Predictions of a model fitted to DFT for real and hypothetical materials (not first-principles results)

orthorhombic FeP2(001) on monoclinic LaTaO4(001), lattice match 2
functional: ML-r2SCAN+rVV10 with HSE06 band edges
valence band lineup (film measured from the substrate): 2.87 eV